Within ML-r²SCAN, Y6C2Mg3S (C2/m, #12) is found to have an RMS Fermi velocity of 2.77 ×10⁵ m/s.
the La-Ti-Ni compound LaTi2Ni2 (I4/mmm, #139) was studied in ML-r²SCAN, where its RMS Fermi velocity equals 3.83 ×10⁵ m/s.
the Nb-Mo-Ir compound Nb5Mo4Ir (P4/mmm, #123) was studied in ML-r²SCAN, where its RMS Fermi velocity equals 5.32 ×10⁵ m/s.
the Sr-Au-Al compound Sr2AuAl7 (P4mm, #99) was studied in ML-r²SCAN, where its RMS Fermi velocity equals 7.38 ×10⁵ m/s.
HgV4Te8 (F-43m) was studied in ML-r²SCAN, where its RMS Fermi velocity equals 1.90 ×10⁵ m/s.
Ti6Nb2Fe5B2Ir5 (Pmc21) was studied in ML-r²SCAN, where its RMS Fermi velocity equals 2.49 ×10⁵ m/s.
the Y-Pd-Zn compound Y6Pd5Zn (Cmmm, #65) was studied in ML-r²SCAN, where its RMS Fermi velocity equals 5.71 ×10⁵ m/s.
the Fe-Ga-Ni-Zn compound FeGaNiZn (Cmmm, #65) was studied in ML-r²SCAN, where its RMS Fermi velocity equals 3.55 ×10⁵ m/s.
Within ML-r²SCAN+rVV10, Hg2InCl (mercury indium chloride) (Cmcm, #63) is found to have an RMS Fermi velocity of 8.7 ×10⁵ m/s.
Within ML-r²SCAN, Ba4RhSi3 (barium rhodium silicide) (Pmm2, #25) is found to have an RMS Fermi velocity of 3.26 ×10⁵ m/s.
the La-Be-Sn compound LaBeSn (P63/mmc, #194) was studied in ML-r²SCAN+rVV10, where its RMS Fermi velocity equals 4.28 ×10⁵ m/s.
Within ML-r²SCAN, the Ba-Ni-Al compound Ba2Ni3Al5 (Ibam, #72) is found to have an RMS Fermi velocity of 3.06 ×10⁵ m/s.
Pd9Cu2Sb (palladium copper antimonide) (P4/mmm, #123) was studied in ML-r²SCAN, where its RMS Fermi velocity equals 2.80 ×10⁵ m/s.
Within ML-r²SCAN, the Ta-Hf-Au compound Ta2HfAu3 (R-3m, #166) is found to have an RMS Fermi velocity of 4.28 ×10⁵ m/s.
Al4W3Mo (Pmmm) was studied in ML-r²SCAN, where its RMS Fermi velocity equals 4.59 ×10⁵ m/s.
Within ML-r²SCAN, ScP2 (scandium phosphide) (P4/nmm, #129) is found to have an RMS Fermi velocity of 8.2 ×10⁵ m/s.